| formula | method | remark | predicted band gap energy by the Tauc method [eV] |
|---|---|---|---|
| amorphous Zr50Hf26Ta24 oxide | ML-r²SCAN with HSE06's shift | a learned potential made the glass; this method failed a lab check | 4.9 |
| amorphous Al54Hf34Si12 oxide | ML-r²SCAN with HSE06's shift | a learned potential made the glass; this method failed a lab check | 5.9 |